Properties predicted by machine learning for possibly hypothetical materials

According to ML-r2SCAN with HSE06's shift, silicon bismuth hafnium oxide glass (Si0.55Bi0.25Hf0.2O1.875) (remark: a learned potential made the glass; this method failed a lab check) has a predicted Tauc gap of 4.60 eV.
At the ML-DFT-r2SCAN level, ZnSbO2Cl [P21/m] (remark: without LO-TO splitting) shows a highest zone-center phonon frequency of 654 cm-1.
At the ML-r2SCAN+rVV10 level, MgMnTe2(110) surface [Immm] shows a surface energy of 0.43 J/m2.
According to ML-DFT-r2SCAN, the (001) surface of ScRhAl2 [P4/mmm] has a work function of 3.18 eV.
According to ML-RPBE, the (210) surface of MoGe [P213] has an adsorption energy of CO by RPBE of -1.54 eV.
At the ML-DFT-r2SCAN level, a pair of Al_Mo and Mo_Al antisite defects in β-Mn-type Mo3Al2C (charge: 0) shows an energy to exchange two nearby atoms of 1.19 eV.
According to ML-DFT-r2SCAN, Mg2SnGeO4(010) surface [Pc] has a surface energy of 0.57 J/m2.
According to ML-r2SCAN+rVV10, Sr2GaBiN [P4/mmm] has a bulk modulus of 56 GPa.
At the ML-optB86b-vdW level, Sr3CaN2At2 [Cm] shows a formation energy of -1.10 eV/atom.
At the ML-DFT-r2SCAN level, Hf3Ga10Cu3Pd4Pt2 [Cm] shows a plasma frequency of 3.70 eV.
At the ML-r2SCAN with HSE06 band edges level, the point defect B_As in MgSnAsP [Pna21] (remark: further charges may be stable) shows a transition level above valence band (+1/0) of 0.13 eV.
At the ML-r2SCAN with HSE06 band edges level, a CoSn2 contact to AlGaN2 (10-10) (remark: this method failed a lab check) shows an electron barrier of 1.99 eV.
According to ML-DFT-r2SCAN, BaCu2(AsO4)2 [P21/c] has a hole mass of 14.2 m_e.
According to ML-r2SCAN+rVV10 with HSE06 band edges, trigonal GeO2 (10-10) with a monoclinic Zn3Mo2O9 (10-2) overlayer has a valence offset (film less substrate) of 1.40 eV.
According to ML-DFT-r2SCAN, Sb in Ru at 450 K has a free energy of segregation to grain boundaries of -0.80 eV.
At the ML-DFT-r2SCAN level, amorphous Si63La26Zr11 oxide (remark: a learned potential made the glass) shows a static dielectric constant of 10.1.